Surrogate-model predictions

film of CoAl(110) on rutile-type MgF₂(101) by ML-predicted r2SCAN+rVV10 (remark: this method failed a lab check: a work of adhesion's change between two substrates) → work of separation 0.6 J/m²
film of Co(0001) on O-terminated delafossite-type PtCoO₂(0001) by ML-predicted r2SCAN+rVV10 (remark: this method has passed no lab check, and failed one on pairs that react) → work of separation 3.39 J/m²
ε-Cu₁₅Si₄(110) on a rhombohedral CuInO₂(11-20) substrate by ML-predicted r2SCAN+rVV10 (remark: this method failed a lab check: work of separation) → work of separation 1.88 J/m²
cubic YIr₂(100) on a tetragonal MoSi₂(001) substrate by ML-predicted r2SCAN+rVV10 → work of separation 4.09 J/m²
hexagonal Zr(0001) on a tetragonal Hf₂Ge(101) substrate by ML-predicted r2SCAN+rVV10 → work of separation 3.44 J/m²
tetragonal Mo₃B₂(100) on a tetragonal TiH₂(112) substrate by ML-predicted r2SCAN+rVV10 → work of separation 3.84 J/m²
tetragonal SrMoO₄(001) on a tetragonal SnO(001) substrate by ML-predicted r2SCAN+rVV10 → work of separation 0.46 J/m²
P4/nmm CuMnAs(100) on Pmn21 Ag3PS4(010) by ML-predicted r2SCAN+rVV10 (remark: this method failed a lab check: work of separation) → work of separation 1.49 J/m²
tetragonal MnGa(001) on an orthorhombic PdSi(011) substrate by ML-predicted r2SCAN+rVV10 → work of separation 3.05 J/m²
fcc Rh(111) on a cubic Cu₃Au(111) substrate by ML-predicted r2SCAN+rVV10 → work of separation 4.09 J/m²
cubic K₂SiF₆(111) on a cubic AlAs(110) substrate by ML-predicted r2SCAN+rVV10 → work of separation 0.17 J/m²
hexagonal WB₂(0001) on a rhombohedral Ca₂Pt₃O₈(0001) substrate by ML-predicted r2SCAN+rVV10 (remark: this method failed a lab check: work of separation) → work of separation 4.03 J/m²
hexagonal ScB₂(10-11) on an orthorhombic IrSi(101) substrate by ML-predicted r2SCAN+rVV10 → work of separation 3.23 J/m²
hexagonal ScB₂(10-11) on an orthorhombic Ag₃Sn(001) substrate by ML-predicted r2SCAN+rVV10 → work of separation 1.96 J/m²
tetragonal LaOBr(001) on an orthorhombic RuP₂(101) substrate by ML-predicted r2SCAN+rVV10 → work of separation 0.49 J/m²
film of Na(110) on rock salt-type NaF(110) by ML-predicted r2SCAN+rVV10 (remark: this method failed a lab check: a work of adhesion's change between two substrates) → work of separation 0.42 J/m²
Pnma Cr3C2(001) on P-43m Cu3VSe4(100) by ML-predicted r2SCAN+rVV10 (remark: this method failed a lab check: work of separation) → work of separation 1.83 J/m²
rhombohedral Bi(01-12) on a monoclinic LuNbO₄(010) substrate by ML-predicted r2SCAN+rVV10 (remark: this method failed a lab check: work of separation) → work of separation 0.28 J/m²
tetragonal WSi₂(001) on a cubic Ir(111) substrate by ML-predicted r2SCAN+rVV10 → work of separation 4.89 J/m²
rhombohedral AgInO₂(11-20) on an orthorhombic AlInN₂(010) [wurtzite (10-10)] substrate by ML-predicted r2SCAN+rVV10 → work of separation 2.39 J/m²
cubic VN(100) on a tetragonal CoSn₂(101) substrate by ML-predicted r2SCAN+rVV10 → work of separation 0.96 J/m²
P4/mmm CuAu(110) on Pnma Pt2Ge3(201) by ML-predicted r2SCAN+rVV10 → work of separation 2.37 J/m²
rhombohedral Sb(01-15) on a cubic CaO(100) substrate by ML-predicted r2SCAN+rVV10 (remark: this method failed a lab check: work of separation) → work of separation 0.39 J/m²
trigonal TiSe₂(0001) on an orthorhombic Rb₂ZnCl₄(001) substrate by ML-predicted r2SCAN+rVV10 (remark: this method failed a lab check: work of separation) → work of separation 0.21 J/m²